Rough figures, taken from calculations and perturbed at random

Compound & Symmetry & System & Functional & Remark & Result \\
\hline
monoclinic HfO2 & P21/c & Si on Hf's site next to a vacancy of O & approximate DFT-HSE06 & - & pairing energy for (Si_Hf–Vac_O)⁻ formed from Si_Hf⁻ + Vac_O⁰ (isolated defects minus complex) 0.95 eV \\
bixbyite In2O3 & Ia-3 & N on O's site next to Zr on In's site & approximate DFT-HSE06 & N_O–Zr_In(+5) may not be converged & pairing energy for (N_O–Zr_In)⁵⁺ formed from N_O⁴⁺ + Zr_In⁺ (isolated defects minus complex) -1.41 eV \\
cubic carbon & Fd3̄m & N on a lattice site complexed with Mg on a lattice site & approximate DFT-HSE06 & - & pairing energy for (Mg_C–N_C)⁻ formed from Mg_C²⁻ + N_C⁺ (isolated defects minus complex) 5.2 eV \\
bulk 2H-tungsten(IV) sulfide & - & Sn interstitial migration, charge state +2 & approximate DFT-r2SCAN & r2SCAN's barrier changed by -0.31 eV from the smaller supercell to the larger, so it may not be converged in the cell's size & E_mig within the (0 0 1) plane 0.94 eV \\
diamond cubic elemental silicon & - & Li interstitial defect complexed with C on a lattice site & approximate DFT-HSE06 & - & pairing energy for Fermi level at the conduction band minimum (isolated defects minus complex) -0.09 eV \\
cubic magnesium monoxide & Fm3̄m & Mg vacancy defect complexed with O-site N & approximate DFT-HSE06 & N_O–v_Mg(+5) may not be converged; N_O–v_Mg can rearrange into a lower defect; N_O(+4) may not be converged & pairing energy for Fermi level at the valence band maximum (isolated defects minus complex) 5.04 eV \\
wurtzite GaN & P63mc & S on N's site next to S on N's site & approximate DFT-HSE06 & - & pairing energy for (S_N–S_N)²⁺ formed from S_N⁺ + S_N⁺ (isolated defects minus complex) -0.48 eV \\
β-gallium sesquioxide & - & O-vacancy-assisted migration of O-site F, charge state +1 & approximate DFT-HSE06 & - & [0 1 0] migration barrier 3.67 eV \\